Formula; Space group; Case; Theory; Remark; Result
amorphous Hf42Al33Sr25 oxide; -; -; ML-r2SCAN+rVV10; a learned potential made the glass; density ρ 6.2 g/cm^3
AlFe4Ni2Rh6; C2/m; -; ML-DFT (r2SCAN); -; rigidity modulus 92 GPa
a-SiO₀.₈N₀.₈/Si gate stack; -; -; ML-r2SCAN with hybrid band edges; "a learned potential made the glass; this method failed a lab check"; electron injection barrier 2.3 eV
ML MoS₂ supported on NiAl(110); -; -; ML-r2SCAN+rVV10; -; ideal work of separation (unrelaxed) 0.8 J m⁻²
RhTe2 on Ge(001); -; -; ML-DFT (r2SCAN); -; interface energy per unit area 0.6 J m⁻²
ZnCuPt₂; #139; -; ML-DFT (r2SCAN); -; rigidity modulus 67 GPa
CaTiO3; C2/c; -; ML-DFT (r2SCAN); -; ΔHf -3.4 eV per atom
Al₅PdLa; #123; -; ML-DFT (r2SCAN); -; bulk modulus B 85 GPa
Cmc21 BaMgF4(010) on Fm-3m AgCl(100); -; -; ML-r2SCAN+rVV10 with HSE06 band edges; -; valence band lineup (BaMgF₄ measured from AgCl) -3.9 eV
HgAg₈Zn₃Ge₄S₁₆; #5; -; ML-DFT (r2SCAN); -; ε_elec from r2SCAN 6.7
EuYMnWO6; P21; -; ML-DFT (r2SCAN); -; bulk modulus B 155 GPa
amorphous Co₇₅Se₁₁Zr₁₄; -; -; ML-DFT (r2SCAN); a learned potential made the glass; formation energy -0.1 eV per atom
KNiFeAs₂O₈; #14; -; ML-hybrid DFT (HSE06); -; estimated electronic band gap 3.7 eV
C₆H₁₆Cl₂N₂O₃; #4; -; ML-r2SCAN+rVV10; -; ΔHf -0.5 eV per atom
Ba₃BiS₄; #9; F_S defect; ML-hybrid DFT (HSE06); further charges may be stable; donor level (+1/0) above Ev 1.1 eV
SnCuPd₄; #12; -; ML-DFT (r2SCAN); -; estimated electronic band gap 0.0 eV
WTa₂B₂; #127; -; ML-PBEsol+SOC; -; room-temperature resistivity 17 μΩ cm
I4/mcm KN3(112) on Amm2 BaTiO3(010), fit 3; -; -; ML-r2SCAN+rVV10 with HSE06 band edges; -; valence band lineup (KN₃ measured from BaTiO₃) 0.3 eV
C9H11I2NO5; P-1; -; ML-r2SCAN+rVV10; -; effective hole mass 5 m_0
amorphous Si41Cu39Mg20 oxide; -; -; ML-DFT (r2SCAN); a learned potential made the glass; zero-frequency dielectric constant 8
Y3ScO6; P-1; neutral O vacancy, O-rich; ML-DFT (r2SCAN); -; formation energy E_f 6.9 eV
a-Ti₀.₆Al₀.₄O₁.₈/InAs gate stack; -; -; ML-r2SCAN with hybrid band edges; "a learned potential made the glass; this method failed a lab check"; electron injection barrier 2.3 eV
InB3C3; R-3c; -; ML-DFT (r2SCAN); -; rigidity modulus 84 GPa
In₀.₁₂₅Ga₀.₈₇₅As₀.₁₈₇₅Sb₀.₈₁₂₅/AlSb₀.₈₇₅As₀.₁₂₅ heterostructure on a (001) GaSb substrate; -; -; ML-HSE06+SOC; this method failed a lab check; valence band lineup (In₀.₁₂₅Ga₀.₈₇₅As₀.₁₈₇₅Sb₀.₈₁₂₅ measured from AlAs₀.₁₂₅Sb₀.₈₇₅) 0.5 eV